All results below come from a machine-learned surrogate that estimates what the named method would give; none is a calculation or measurement. Some random noise has been added.

[ML-HSE06] The defect-pair binding energy for an extra Ta atom between lattice sites and substitutional Ni on the Hf site side by side in polar orthorhombic HfO2 (remark: all defects neutral) is about 9.8 eV.
Checked the ML-HSE06 binding energy (energy released when two neutral defects form a neutral pair) for substitutional Se on the As site and the Ta interstitial in adjacent positions in the zinc-blende GaAs lattice and got -0.10 eV.
As for an interstitial Zn atom with substitutional N on the O site as its nearest neighbour in LaAlO3 (R-3c), the binding energy (separated minus paired, all defects neutral) with ML-HSE06 comes out at 3.9 eV.
Our ML-HSE06 estimate of the defect-defect binding energy for rutile GeO2 containing a single Be atom replacing Ge and Cd substituting for Ge as nearest neighbours (remark: all defects neutral) is 0.25 eV.
Based on ML-r2SCAN, the segregation energy (dopant energy at the best interface site minus that inside the semiconductor) for one Co atom in an interstitial position at the interface that Ge(110) forms with TaPd2 (relaxed from COD 1523675) (remark: an idealized interface) is estimated at -2.4 eV.
The ML-r2SCAN value of the dopant segregation energy (best interface site relative to the semiconductor interior, negative if the interface is preferred) for Al at an interstitial site at an interface site in the amorphous Sc0.8Y0.2O1.5/Si(001) stack (remark: an idealized interface; a learned potential made the glass) is -2.9 eV.
The predicted work of separation for an overlayer of In(101) on CeO2(111) (fluorite structure) with 4.5e14 atoms/cm² of F at the buried interface (remark: this method failed a lab check: a work of adhesion's change between two substrates), using ML-r2SCAN+rVV10, is 1.2 J/m2.
The binding energy (neutral pair relative to its separate neutral parts, positive if bound) obtained with ML-HSE06 for Y at a site normally held by Sc and Te substituting for O in adjacent positions in the Sc2O3 lattice is 0.1 eV.
Here the segregation energy (dopant energy at the best interface site minus that inside the semiconductor) for the Al interstitial at an interface site in the NbAu2/Si(001) stack (remark: an idealized interface) is given by ML-r2SCAN as about -2.71 eV.
For Cr on the Si sublattice directly beside In on a host lattice site in Si (remark: all defects neutral), the defect-defect binding energy expected from ML-HSE06 is about 1.07 eV.
The ML-HSE06 data give the binding energy (neutral pair relative to its separate neutral parts, positive if bound) for an interstitial O atom as a nearest neighbour of interstitial Ni in germanium as 0.18 eV.
If ML-r2SCAN is used for the Sb(0001)/delafossite-type PdCoO2(01-12) interface with Cl at a coverage of 0.88 ML (remark: not checked against measurements), the resulting relaxed adhesion energy (work per area to split the interface, minimized over which surface keeps the impurity) is about 0.36 J/m2.
Note that the ML-r2SCAN+rVV10 relaxed separation energy per unit area for an overlayer of RuAl(110) on rhombohedral MoB2-type MoB2(10-14) with Mg at 5.3 atoms per nm² at the buried interface (remark: this method has passed no lab check, and failed one on pairs that react) is 2.3 J/m².
